At the ML-HSE level, the (102) surface of CuCd2InSe4 (I-42m) (from the bulk band edges) shows an ionization potential of 5.79 eV.